ML-r2SCAN+rVV10 predicts that Be3Al5Bi4H3O19 in P-1 has a predicted band gap Eg of 3.36 eV.
ML-r2SCAN+rVV10 predicts that a film of MgAl2Se4 (0001) (R-3m) on BeS (110) (F-43m) (remark: this method failed a lab check) has a separation work of 0.18 J/m2.